Neural-network predictions for materials that may not exist:

compound	symmetry	method	remark	result
(31-42) rhombohedral Pt4PbGe6N6 surface	R-3	ML-DFT (PBEsol)	-	surface energy 1.15 J/m2
SrSnO3/BiAlO3 heterojunction (substrate: Ba0.5Sr0.5TiO3(001))	-	an ML model of a dielectric-dependent hybrid+SOC	this method failed a lab check	electron barrier from the first layer into the second -0.60 eV
Fm-3m Al(111) on P63/mmc Tb(0001)	-	ML-r²SCAN+rVV10	this method failed a lab check	work of separation 2.59 J/m²
orthorhombic La3NbSe2	Fddd	ML-r²SCAN+rVV10	-	formation energy -1.37 eV/atom
hexagonal La8C3N	P63mc	ML-r2SCAN meta-GGA	-	shear modulus 12.8 GPa
orthorhombic Na7Li21Os4O24	Pna21	ML-GW (G0W0@r²SCAN)	-	predicted band gap 2.64 eV
triclinic Sc2WC2Br	P1	ML-r2SCAN meta-GGA	-	shear modulus 73 GPa
rhombohedral Ga2O3(01-12) covered by ZnSe2(110)	-	ML-r²SCAN+rVV10 with HSE06 band edges	-	valence offset (film less substrate) 3.05 eV
(112) tetragonal LiRa2AlBi2F2 surface	P-4m2	ML-r2SCAN meta-GGA	-	ionization potential 3.49 eV
ZrSiTe/monolayer SnSe2 contact	-	ML-r²SCAN+rVV10	-	unrelaxed work of separation 0.26 J/m²
RhZn2Ga	Cmme	ML-r²SCAN+rVV10	-	predicted band gap 0.00 eV
Au(111)/LaAlO3(11−20) (rhombohedral perovskite type) stack	-	ML-r²SCAN+rVV10	this method failed a lab check	work of separation 0.83 J/m²